Properties predicted by machine learning for known or invented materials (not first-principles results):

crystal; symmetry; theory; B0 [GPa]
K₂HgS₂; P6̄2m, hexagonal; ML-r2SCAN meta-GGA; 18.8
Er2Ge2O7; C2/m; ML-r2SCAN meta-GGA; 142
rubidium hexachlorozirconate; Fm3̄m, cubic; ML-r2SCAN+rVV10; 17.9
Cu₁₃Ag₁₃Pd₃Pt₃; Amm2, orthorhombic; ML-r2SCAN meta-GGA; 143
Sc₃Ru₂Si₃; Cmcm, orthorhombic; ML-r2SCAN meta-GGA; 138
Ca₉Zr₂Al₆Si₃Sn₄O₃₆; Pmn2₁, orthorhombic; ML-r2SCAN meta-GGA; 143
NiAu₂Sn₆; I4/mmm, tetragonal; ML-r2SCAN meta-GGA; 77
ScO₂H; R3̄m, rhombohedral; ML-DFT (PBEsol); 110